compound, functional, remark, static dielectric constant
melt-quenched amorphous B0.46C0.17N0.37 (2.551 g/cc), ML-DFT-r2SCAN, a learned potential made the glass, 8
"melt-quenched amorphous AlSiOxNy (Al:Si = 53:47, O:N = 88:12)", ML-DFT-r2SCAN, a learned potential made the glass, 6.7
melt-quenched amorphous Zr0.43La0.41Zn0.16O1.635, ML-DFT-r2SCAN, a learned potential made the glass, 24
melt-quenched amorphous Ge0.84Zn0.1Zr0.06O1.9, ML-DFT-r2SCAN, a learned potential made the glass, 7.2
melt-quenched amorphous Al0.57Hf0.23Si0.2O1.715, ML-DFT-r2SCAN, a learned potential made the glass, 10
melt-quenched amorphous Ag0.09Ge0.55As0.36, ML-DFT-r2SCAN, a learned potential made the glass, 25
amorphous B44Si34Zr22 oxide, ML-DFT-r2SCAN, a learned potential made the glass, 6.2
"melt-quenched amorphous HfAlOxNy (Hf:Al = 62:38, O:N = 94:6)", ML-DFT-r2SCAN, a learned potential made the glass, 16
amorphous Hf65Al20Si15 oxynitride with 28% N, ML-DFT-r2SCAN, a learned potential made the glass, 17
"melt-quenched amorphous SiZrBaOxNy (Si:Zr:Ba = 77:12:11, O:N = 52:48)", ML-DFT-r2SCAN, a learned potential made the glass, 9
melt-quenched amorphous In0.52Sb0.31S0.17, ML-DFT-r2SCAN, a learned potential made the glass, 32
amorphous Ga55La23Mo22 oxide, ML-DFT-r2SCAN, a learned potential made the glass, 15
melt-quenched amorphous Hf0.68Ta0.22Ge0.1O2.11, ML-DFT-r2SCAN, a learned potential made the glass, 18
melt-quenched amorphous Lu0.42In0.37Ga0.21O1.5, ML-DFT-r2SCAN, a learned potential made the glass, 15
amorphous Sn45Te48S7, ML-DFT-r2SCAN, a learned potential made the glass, 40
melt-quenched amorphous B0.79Ta0.21O1.71, ML-DFT-r2SCAN, a learned potential made the glass, 6.4
melt-quenched amorphous Sr0.36Te0.64, ML-DFT-r2SCAN, a learned potential made the glass, 19
amorphous In81Lu19 oxide, ML-DFT-r2SCAN, a learned potential made the glass, 16
amorphous Mo81Hf19 oxide, ML-DFT-r2SCAN, a learned potential made the glass, 13
melt-quenched amorphous Ge0.33Te0.2Se0.47, ML-DFT-r2SCAN, a learned potential made the glass, 13
amorphous P41Si41Ti9Co9 oxide, ML-DFT-r2SCAN, a learned potential made the glass, 5.6
melt-quenched amorphous Sn0.46In0.35Zn0.15W0.04O1.715, ML-DFT-r2SCAN, a learned potential made the glass, 16
melt-quenched amorphous Te0.86Zr0.06Si0.04Lu0.04O1.98, ML-DFT-r2SCAN, a learned potential made the glass, 21
"melt-quenched amorphous AlBZrSiOxNy (Al:B:Zr:Si = 58:24:13:5, O:N = 49:51)", ML-DFT-r2SCAN, a learned potential made the glass, 11
amorphous Si37Mo8Te43Se12, ML-DFT-r2SCAN, a learned potential made the glass, 11
melt-quenched amorphous Ta0.56Sr0.34Si0.1O1.94, ML-DFT-r2SCAN, a learned potential made the glass, 14
amorphous Ge48Zn5Te47, ML-DFT-r2SCAN, a learned potential made the glass, 29
amorphous Ta53Al39Hf8 oxide, ML-DFT-r2SCAN, a learned potential made the glass, 14
amorphous Au57Al32Mo11 oxide, ML-DFT-r2SCAN, a learned potential made the glass, 12
"melt-quenched amorphous HfTaOxNy (Hf:Ta = 81:19, O:N = 70:30)", ML-DFT-r2SCAN, a learned potential made the glass, 23
amorphous Ti40Sr36Mg24 oxide, ML-DFT-r2SCAN, a learned potential made the glass, 15
melt-quenched amorphous Si0.48Sr0.42B0.1O1.53, ML-DFT-r2SCAN, a learned potential made the glass, 8